Crystal; Space group; Case; Functional; Remark; Result
Sb (0001) on top of Si-terminated La2SiO5 (010); -; -; ML-r²SCAN+rVV10 with HSE06 band edges; -; electron barrier 2.84 eV
Ru2Ir; Pnma; -; ML-r2SCAN; -; predicted band gap 0.00 eV
ordered Mg0.5Zn0.5Pt(221) surface; No. 65; -; ML-r2SCAN; -; work function 4.55 eV
W(110) on Ti-ended Ti5Si3(0001) (Mn5Si3 structure); -; -; ML-r²SCAN+rVV10; this method failed a lab check; work of separation 4.15 J/m²
O12Y4Zr3; No. 141; point defect V_O; ML-r²SCAN with HSE06 band edges; further charges may be stable; transition level above valence band (0/-1) 4.78 eV
Cr4InMnS8; No. 216; -; ML-r2SCAN; -; phonon-limited resistivity at 300 K 86 μΩ cm
Ag16Cd8Ge7CS32; Cm; -; ML-r²SCANh; -; formation energy -0.42 eV per atom
LiMo3(100) surface; No. 44; -; ML-r2SCAN; -; surface energy 2.46 J/m²
In0.1875Ga0.8125As0.75P0.25/In0.125Al0.875P0.75Sb0.25 heterostructure, pseudomorphic on GaAs(001); -; -; ML-HSE06 + SOC; this method failed a lab check; electron barrier from the first layer into the second 0.01 eV
Au2Ba2Zn3; No. 12; -; ML-r²SCAN+D4; -; bulk modulus 47.3 GPa
BiIn15; No. 187; -; ML-r2SCAN; -; plasma frequency 6.99 eV
amorphous As10Ge14Te65Se11; -; -; an ML model of a learned potential; -; density 5.23 g/cm³